ML estimates for real and hypothetical materials:

We ran ML-DFT-r2SCAN on magnesium sulphite (space group Pnma) and found that its hole Fröhlich coupling constant is 5.6.
We ran ML-DFT-r2SCAN on Sr<sub>2</sub>MnGa<sub>3</sub>Ni<sub>4</sub> (space group P-4m2) and found that its maximum plasma frequency is 3.87 eV.
We ran ML-r2SCAN+rVV10 and r2SCAN on AgBTe<sub>2</sub> (space group Pmn2<sub>1</sub>) and found that its average ħω_LO is 24.0 meV.
We ran ML-r2SCAN+U shifted to the HSE06 gap on Li<sub>4</sub>Ni<sub>3</sub>V<sub>3</sub>Sb<sub>2</sub>O<sub>16</sub> (space group C2/m) and found that its α<sub>direct</sub> at λ = 589 nm is 0.0 per μm.
When Sr<sub>2</sub>Nb<sub>3</sub>Ni<sub>6</sub>AgAs<sub>4</sub>Pd<sub>3</sub> (space group P-4m2) is calculated with ML-DFT-r2SCAN, the 650 nm reflectance is 51.1 %.
When Ca<sub>2</sub>Y<sub>3</sub>Mg<sub>9</sub>AgAu (space group F-43m) is calculated with ML-DFT-r2SCAN, the ε<sub>2</sub> at 633 nm is 12.2.
We ran ML-DFT-r2SCAN on Ca<sub>2</sub>Pd<sub>4</sub>MgSn<sub>3</sub> (space group P-4m2) and found that its smallest intraband plasma frequency is 4.23 eV.
We ran ML-r2SCAN+rVV10 on LiHgTaS<sub>4</sub> (space group I-4) and found that its atomic volume is 24.9 Å3/atom.